Estimates for ideal, clean interfaces

## Pm-3m NbIr$_{3}$(111)/Fm-3m CeO$_{2}$(110)
surrogate r²SCAN+rVV10 results
remark: this method failed a lab check: work of separation
W$_{sep}$: 1.82 J m⁻²

## P4/nmm NaMgAs(101) on Pm-3m RbGeI3(110)
surrogate r²SCAN+rVV10 results
W$_{sep}$: 0.25 J m⁻²